Machine-learning estimates, not calculations

ML-predicted r2SCAN+rVV10 gives Al(111) (Fm$\bar{3}$m) on Sr$_{3}$V$_{2}$O$_{8}$(01$\bar{1}$2) (R$\bar{3}$m) (remark: this method failed a lab check: work of separation) a work of separation of 0.77 J m⁻².

ML-predicted r2SCAN+rVV10 predicts that YP(100) (Fm$\bar{3}$m) on K(100) (Im$\bar{3}$m) has a work of separation of 0.44 J m⁻².

ML-predicted r2SCAN+rVV10 gives TiB(001) (Pnma) on ScNi$_{2}$(100) (Fd$\bar{3}$m) a work of separation of 4.12 J m⁻².

ML-predicted r2SCAN+rVV10 predicts that Sb(0001) (R$\bar{3}$m) on Ir$_{3}$Si$_{4}$(100) (Pnma) has a work of separation of 1.06 J m⁻².

ML-predicted r2SCAN+rVV10 gives ZnSe(110) (F$\bar{4}$3m) on AlF$_{3}$(10$\bar{1}$4) (R$\bar{3}$c) a work of separation of 0.53 J m⁻².

ML-predicted r2SCAN+rVV10 gives Cu$_{15}$Si$_{4}$(100) (I$\bar{4}$3d) on LaZn$_{5}$(11$\bar{2}$1) (P6/mmm) a work of separation of 2.67 J m⁻².

ML-predicted r2SCAN+rVV10 gives P63/mmc NiSb(10-11) on Fm-3m CoSi2(111) a work of separation of 2.5 J m⁻².

ML-predicted r2SCAN+rVV10 predicts that the NiAl(110)/GeO$_{2}$(100) (rutile type) interface (remark: this method failed a lab check: a work of adhesion's change between two substrates) has a work of separation of 1.02 J m⁻².

ML-predicted r2SCAN+rVV10 gives MoP(10$\bar{1}$1) (P$\bar{6}$m2) on Mn$_{2}$Au(103) (I4/mmm) a work of separation of 3 J m⁻².

ML-predicted r2SCAN+rVV10 gives TiSi$_{2}$(010) (Cmcm) on YCo$_{5}$(0001) (P6/mmm) a work of separation of 4.35 J m⁻².

ML-predicted r2SCAN+rVV10 predicts that Ta$_{2}$Ni(211) (I4/mcm) on Pd(110) (Fm$\bar{3}$m) has a work of separation of 5.67 J m⁻².

ML-predicted r2SCAN+rVV10 predicts that CdTe(100) (F$\bar{4}$3m) on Ba$_{3}$P$_{14}$(010) (P2$_{1}$/c) has a work of separation of 0.61 J m⁻².

ML-predicted r2SCAN+rVV10 gives Pt(110) (Fm$\bar{3}$m) on SrAg$_{5}$(0001) (P6/mmm) a work of separation of 3.39 J m⁻².

ML-predicted r2SCAN+rVV10 gives TiRu(100) (Pm$\bar{3}$m) on Na$_{3}$Sb(10$\bar{1}$0) (P6$_{3}$/mmc) (remark: this method failed a lab check: work of separation) a work of separation of 1.35 J m⁻².

ML-predicted r2SCAN+rVV10 gives TiN(100) (Fm$\bar{3}$m) on ZnSb$_{2}$O$_{6}$(100) (P4$_{2}$/mnm) (remark: this method failed a lab check: work of separation) a work of separation of 2.64 J m⁻².

ML-predicted r2SCAN+rVV10 predicts that Fm-3m Ni(111) on Fm-3m ZrB12(111) has a work of separation of 5.31 J m⁻².

ML-predicted r2SCAN+rVV10 gives CuSe$_{2}$(001) (Pnnm) on CaTi$_{2}$O$_{4}$(001) (Cmcm) a work of separation of 1.81 J m⁻².

ML-predicted r2SCAN+rVV10 gives YCuO$_{2}$(11$\bar{2}$2) (P6$_{3}$/mmc) on InN(11$\bar{2}$0) (P6$_{3}$mc) a work of separation of 1.96 J m⁻².

ML-predicted r2SCAN+rVV10 gives BaSe(100) (Fm$\bar{3}$m) on TlF(100) (Pbcm) a work of separation of 0.32 J m⁻².

ML-predicted r2SCAN+rVV10 predicts that HfB$_{12}$(110) (Fm$\bar{3}$m) on C(110) (Fd$\bar{3}$m) (remark: this method failed a lab check: work of separation) has a work of separation of 5.43 J m⁻².

ML-predicted r2SCAN+rVV10 gives FeCo(110) (Pm$\bar{3}$m) on Co$_{2}$MnSn(110) (Fm$\bar{3}$m) a work of separation of 4.77 J m⁻².

ML-predicted r2SCAN+rVV10 predicts that P63/mmc Nb4AlC3(0001) on I4/mmm TaNi2(001) has a work of separation of 4.82 J m⁻².

ML-predicted r2SCAN+rVV10 predicts that ZnO(10$\bar{1}$0) (P6$_{3}$mc) on InGaN$_{2}$(010) (Pmc2$_{1}$) [wurtzite (10-10)] has a work of separation of 2.86 J m⁻².

ML-predicted r2SCAN+rVV10 predicts that InP(100) (F$\bar{4}$3m) on CrSBr(001) (Pmmn) has a work of separation of 0.21 J m⁻².